- In0.125Al0.1875Ga0.6875As/In0.125Al0.8125Ga0.0625P heterostructure on a (001) GaAs substrate: ML-HSE06 + SOC (remark: this method failed a lab check) CBO (In0.125Al0.8125Ga0.0625P − In0.125Al0.1875Ga0.6875As) -0.20 eV
- In0.5Ga0.5As0.875P0.125/In0.25Al0.75As on In0.375Al0.625As(001): ML-HSE06 + SOC (remark: this method failed a lab check) CBO (In0.25Al0.75As − In0.5Ga0.5As0.875P0.125) 0.72 eV
- Si0.90625Ge0.09375/Si on Si0.875Ge0.125(001): ML-HSE06 + SOC (remark: this method failed a lab check) CBO (Si − Si0.90625Ge0.09375) -0.07 eV
- In0.375Ga0.625As0.8125Sb0.1875/In0.6875Al0.25Ga0.0625As0.9375P0.0625 on InP(001): ML-HSE06 + SOC (remark: this method failed a lab check) CBO (In0.6875Al0.25Ga0.0625As0.9375P0.0625 − In0.375Ga0.625As0.8125Sb0.1875) 0.13 eV